Machine-learning estimates, not calculations

ML-estimated r²SCAN+rVV10 predicts that PbFCl-type NdSF(001) deposited on trigonal ZrSe2(0001) has a work of separation W_sep of 0.3 J/m^2.

ML-estimated r²SCAN+rVV10 gives rhombohedral PdCoO2(01-12) deposited on pyrite-type PdAs2(110) a work of separation W_sep of 1.5 J/m^2.